amorphous 45SiO2·42ZnO·13WO3 was studied in ML-r2SCAN with HSE06's shift (remark: a learned potential made the glass; this method failed a lab check), where its predicted optical band gap (Tauc) equals 4.56 eV. Within ML-r2SCAN with HSE06's shift, amorphous Zr0.54La0.21Hf0.13Si0.12O0.242N1.102 (remark: a learned potential made the glass; this method failed a lab check) is found to have a predicted optical band gap (Tauc) of 2.80 eV. Within ML-r2SCAN with HSE06's shift, amorphous Si0.72Ca0.28O0.607N0.742 (remark: a learned potential made the glass; this method failed a lab check) is found to have a predicted optical band gap (Tauc) of 4.97 eV. Within ML-r2SCAN with HSE06's shift, amorphous Ge43Sb23S23Se11 (remark: a learned potential made the glass; this method failed a lab check) is found to have a predicted optical band gap (Tauc) of 0.48 eV.